{"compound": "RbLuBeSe3", "space_group": "P1, #1", "method": "ML-DFT-r2SCAN", "electronic part of the relative permittivity at the r²SCAN level": 4.87}
{"compound": "HgBe3Te4", "space_group": "I-42m, #121", "system": "tellurium-on-mercury antisite", "method": "ML-r2SCAN+rVV10 with HSE06 band edges", "remark": "further charges may be stable", "(+/0) thermodynamic transition level above the valence band edge [eV]": 0.47}
{"compound": "amorphous Co82Ta7Si11 alloy (at.%)", "method": "ML-DFT-r2SCAN", "remark": "a learned potential made the glass; the modulus is about 15% above a fully relaxed glass's", "elastic modulus (E) [GPa]": 169}
{"compound": "a-Al6Ge23Te71 (at.%)", "method": "ML-DFT-r2SCAN", "remark": "a learned potential made the glass", "static relative permittivity": 25.1}
{"compound": "K3PO3Se", "space_group": "P2_1/m, #11", "method": "ML-DFT-HSE06", "estimated band gap [eV]": 4.68}
{"compound": "SnO1.45N0.36 in contact with single-layer WSe2", "method": "ML-r2SCAN with hybrid band edges", "remark": "a learned potential made the glass; this method failed a lab check", "electron injection barrier [eV]": -1.19}
{"compound": "Ba8CaSb6", "space_group": "R-3, #148", "method": "ML-r2SCAN+rVV10", "compression modulus [GPa]": 26.4}
{"compound": "boron in tungsten at 900 K", "method": "ML-DFT-r2SCAN", "segregation free energy at grain boundaries (ΔF_seg) [eV]": -3.38}
{"compound": "LaPd3(100) [Pm-3m] contact to In4Se3(100) [Pnnm]", "method": "ML-r2SCAN+rVV10 with HSE06 band edges", "remark": "this method failed a lab check", "Schottky barrier Φn [eV]": 0.14}
{"compound": "La2NiRu4Sb3", "space_group": "P-4m2", "method": "ML-DFT-r2SCAN", "Drude plasma frequency [eV]": 2.33}
{"compound": "K2CaNp2O7", "space_group": "P-1, #2", "method": "ML-DFT-r2SCAN", "estimated band gap [eV]": 0.83}
{"compound": "Ti2Rh3Cu", "space_group": "P4/mmm, #123", "system": "(111) facet", "method": "ML-DFT-r2SCAN", "work function [eV]": 4.26}
{"compound": "single-layer WSSe (Se side down) in contact with Pd(100)", "method": "ML-r2SCAN+rVV10", "unrelaxed W_sep [J m⁻²]": 1.32}
{"compound": "Mg6VP3O16", "space_group": "Imm2, #44", "method": "ML-DFT-r2SCAN", "static dielectric constant": 6.7}
{"compound": "KTaO3/SrHf0.25Ti0.75O3 heterostructure, (001) orientation, at the in-plane lattice constant of LaAl0.75Sc0.25O3", "method": "an ML model of a dielectric-dependent hybrid+SOC", "remark": "this method failed a lab check", "conduction-band edge of SrHf0.25Ti0.75O3 above that of KTaO3 [eV]": 0.14}
{"compound": "Cu(111) in contact with PdCoO2(01−12) (delafossite structure)", "method": "ML-r2SCAN+rVV10", "remark": "this method failed a lab check", "W_sep [J m⁻²]": 2.11}
{"compound": "amorphous Al76Fe24 oxynitride with 43% N", "method": "ML-r2SCAN+rVV10", "remark": "a learned potential made the glass", "gravimetric density [g/cm³]": 3.57}
{"compound": "R3m MoS2(0001) on I4/mmm Sm2O2Te(103)", "method": "ML-r2SCAN+rVV10 with HSE06 band edges", "remark": "4f levels left out", "valence-band edge of MoS2 above that of Sm2O2Te [eV]": -0.71}
{"compound": "ScPO4(110) [I4_1/amd]/V2Se9(110) [C2/c] interface", "method": "ML-r2SCAN+rVV10 with HSE06 band edges", "valence-band edge of ScPO4 above that of V2Se9 [eV]": -3.29}
{"compound": "HgCdS (Hg content 6.25%)/Hg0.0625Zn0.8125Mg0.125Te heterostructure, (001) orientation, at the in-plane lattice constant of AlSb", "method": "ML-HSE06+SOC", "remark": "this method failed a lab check", "valence-band edge of Hg0.0625Cd0.9375S above that of Hg0.0625Zn0.8125Mg0.125Te [eV]": -1.01}
{"compound": "NaZnPO4", "space_group": "P6_3, #173", "method": "ML-DFT-HSE06", "formation energy from the elements [eV atom⁻¹]": -2.19}
{"compound": "GaAsSb (Sb content 87.5%)/InSb heterostructure, (001) orientation, at the in-plane lattice constant of AlAs0.4375Sb0.5625", "method": "ML-HSE06+SOC", "remark": "this method failed a lab check", "valence-band edge of GaAs0.125Sb0.875 above that of InSb [eV]": -0.43}
{"compound": "ZnP2(001) [P4_32_12]/CsPbBr3(010) [Pnma] interface", "method": "ML-r2SCAN+rVV10 with HSE06 band edges", "valence-band edge of ZnP2 above that of CsPbBr3 [eV]": 0.09}
{"compound": "SrPbCdO2Br2", "space_group": "Cm", "method": "ML-DFT-r2SCAN", "hole effective mass mp* [m0]": 2.25}